Compound  Space group  System  Method  Ionization energy [eV]
InPdSe7Cl3  P-1  (001) surface  ML-r2SCAN+rVV10  6.30